Task: estimate the ML-r2SCAN meta-GGA result for the interchange of one Fe atom and one Zr atom in cubic ZrFe2 [Fd-3m, #227] (charge: 0).
Answer: close anti-site pair energy 2.0 eV

Task: estimate the ML-r2SCAN meta-GGA result for the interchange of one Cl atom and one O atom in orthorhombic Y(SeO3)Cl [Pnma, #62] (charge: 0).
Answer: close anti-site pair energy 3.0 eV

Task: estimate the ML-r2SCAN meta-GGA result for the interchange of one Rh atom and one Cr atom in orthorhombic CrRh [Cmmm, #65] (charge: 0).
Answer: close anti-site pair energy 0.8 eV

Task: estimate the ML-r2SCAN meta-GGA result for the interchange of one Si atom and one Mn atom in orthorhombic MnSi3O6 [Cmmm, #65] (charge: 0).
Answer: close anti-site pair energy 3.7 eV

Task: estimate the ML-r²SCAN+U result for Ca and Mg on each other's sites in Ca3MgCoO6 [C2/c] (charge: 0).
Answer: close anti-site pair energy 1.7 eV

Task: estimate the ML-r2SCAN meta-GGA result for Au and Pt on each other's sites in AuPt [P4/mmm] (charge: 0).
Answer: close anti-site pair energy 0.2 eV

Q: What does ML-r2SCAN meta-GGA give for the interchange of one Nb atom and one Na atom in orthorhombic sodium niobate (NaNbO3) [Pcca, #54] (charge: 0)?
A: The close anti-site pair energy is 3.3 eV.

Task: estimate the ML-r2SCAN meta-GGA result for Zn and Sc on each other's sites in Sc4MnZn [P-1] (charge: 0).
Answer: close anti-site pair energy 1.0 eV

Q: What does ML-r2SCAN meta-GGA give for the interchange of one Ba atom and one Pd atom in rhombohedral barium hexafluoropalladate (BaPdF6) [R-3, #148] (charge: 0)?
A: The close anti-site pair energy is 6.4 eV.

Task: estimate the ML-r2SCAN meta-GGA result for the interchange of one Al atom and one N atom in cubic aluminum nitride (AlN) [F-43m, #216] (charge: 0).
Answer: close anti-site pair energy 14.4 eV

Q: What does ML-r2SCAN meta-GGA give for the interchange of one B atom and one La atom in monoclinic La4B6O15 [C2/c, #15] (charge: 0)?
A: The close anti-site pair energy is 6.4 eV.

Task: estimate the ML-r2SCAN meta-GGA result for the interchange of one Ge atom and one Hf atom in tetragonal Hf5Ge3 [I4/mcm, #140] (charge: 0).
Answer: close anti-site pair energy 3.6 eV